# Neural-network predictions for known or invented materials (not simulated directly)

W(GaO$_4$)F in C2/c, no. 15, evaluated at temperature T = 300 K by ML-r²SCAN+U -> percent of lattice heat conduction due to interband phonon tunneling 7.1
Ba$_{3}$Ge$_{6}$O$_{9}$N$_{4}$ in P3, #143, evaluated at temperature T = 300 K by ML-r²SCAN -> percent of lattice heat conduction due to interband phonon tunneling 20.7
Co$_{2}$FeV$_{3}$P$_{6}$O$_{24}$ in P1, #1, evaluated at temperature T = 300 K by ML-r²SCAN+U -> percent of lattice heat conduction due to interband phonon tunneling 23.4
Sb$_{2}$CoTiO$_{6}$ in P2$_{1}$/c, #14, evaluated at temperature T = 300 K by ML-r²SCAN+U -> percent of lattice heat conduction due to interband phonon tunneling 30.2
Pd$_{3}$Cs$_{2}$O$_{4}$ in Immm, #71, evaluated at temperature T = 300 K by ML-r²SCAN -> percent of lattice heat conduction due to interband phonon tunneling 2.8
Li$_{3}$Sr$_{2}$Ba$_{6}$Rb$_{3}$O$_{19}$ in P2$_{1}$/c, #14, evaluated at temperature T = 300 K by ML-r²SCAN -> percent of lattice heat conduction due to interband phonon tunneling 35.3
PdVF6 in P-1, at 300 K by ML-r²SCAN+U -> percent of lattice heat conduction due to interband phonon tunneling 5.7
AlMnLa$_{3}$S$_{7}$ in P6$_{3}$, #173, evaluated at temperature T = 300 K by ML-r²SCAN -> percent of lattice heat conduction due to interband phonon tunneling 12.9
Zn$_{2}$Sr$_{2}$AsPO in Cm, #8, evaluated at temperature T = 300 K by ML-r²SCAN -> percent of lattice heat conduction due to interband phonon tunneling 4.4
CaVO$_{6}$Sb in P2$_{1}$/c, #14, evaluated at temperature T = 300 K by ML-r²SCAN -> percent of lattice heat conduction due to interband phonon tunneling 19.2
Sm2O3 in P-3m1, at 300 K by ML-r²SCAN -> percent of lattice heat conduction due to interband phonon tunneling 5.2
Ca$_{3}$B$_{2}$As$_{4}$ in P2$_{1}$/c, #14, evaluated at temperature T = 300 K by ML-r²SCAN -> percent of lattice heat conduction due to interband phonon tunneling 10.5
MgNiZr2O6 in C2221, at 300 K by ML-r²SCAN+U -> percent of lattice heat conduction due to interband phonon tunneling 8.6
CdAlO$_{5}$P in P2$_{1}$/c, #14, evaluated at temperature T = 300 K by ML-r²SCAN+U -> percent of lattice heat conduction due to interband phonon tunneling 14.3
Sr2Zn2O2SeS in P3m1, at 300 K by ML-r²SCAN -> percent of lattice heat conduction due to interband phonon tunneling 2.6
AlBiSe$_{3}$ in R-3m, #166, evaluated at temperature T = 300 K by ML-r²SCAN+rVV10 -> percent of lattice heat conduction due to interband phonon tunneling 6.5
NiMgGe$_{2}$O$_{6}$ in Pc, #7, evaluated at temperature T = 300 K by ML-r²SCAN+U -> percent of lattice heat conduction due to interband phonon tunneling 3.4
Sc$_{6}$SiGe$_{2}$O$_{15}$ in C2/m, #12, evaluated at temperature T = 300 K by ML-r²SCAN -> percent of lattice heat conduction due to interband phonon tunneling 12.5
CdCuP$_{2}$O$_{7}$ in C2, #5, evaluated at temperature T = 300 K by ML-r²SCAN+U -> percent of lattice heat conduction due to interband phonon tunneling 22.4
AuRb$_{2}$C$_{2}$ in P-3m1, #164, evaluated at temperature T = 300 K by ML-r²SCAN -> percent of lattice heat conduction due to interband phonon tunneling 3.8
Li4Be3P12 in P21, at 300 K by ML-r²SCAN -> percent of lattice heat conduction due to interband phonon tunneling 12.6
Cd$_{3}$MnSO$_{6}$ in C2/c, #15, evaluated at temperature T = 300 K by ML-r²SCAN+rVV10 -> percent of lattice heat conduction due to interband phonon tunneling 19.1
PdAlCl6 in P-1, at 300 K by ML-r²SCAN+U -> percent of lattice heat conduction due to interband phonon tunneling 5.0
B2 Ba1 Mg1 O5 in P2_1/c, #14, temperature: 300 K by ML-r²SCAN -> percent of lattice heat conduction due to interband phonon tunneling 20.4